Rough figures, taken from calculations and perturbed at random

Task: estimate the approximate HSE06 result for the As_N-Fe_Ga pair in wurtzite GaN (P63mc).
Answer: binding energy (positive if they attract) (As_N(+1) + Fe_Ga(0) → As_N–Fe_Ga(+1)) 1.03 eV

Task: estimate the approximate HSE06 result for Zn substituting for Al adjacent to substitutional La on the Al site in α-Al2O3 (remark: La_Al–Zn_Al(+3) may not be converged; the host may rearrange around La_Al–Zn_Al(+2); the host may rearrange around La_Al–Zn_Al(+3)).
Answer: transition level for +3/+2 relative to the VBM 0.16 eV

Task: estimate the approximate HSE06 result for aluminum substituting for hafnium next to a titanium atom occupying a hafnium site in polar orthorhombic HfO2 (remark: Al_Hf–Ti_Hf(-8) may not be converged; some electrons of Al_Hf–Ti_Hf(-8) may be the host's own).
Answer: E_C − ε(-3/-8) -0.01 eV